Crystal & Method & Volumetric mass density [g/cm3] \\
\hline
a-Te$_{0.63}$Ge$_{0.25}$Si$_{0.12}$ & an ML model of a learned potential & 4.91 \\
a-Te$_{0.27}$Si$_{0.24}$Sb$_{0.2}$Ga$_{0.16}$Se$_{0.13}$ & an ML model of a learned potential & 4.85 \\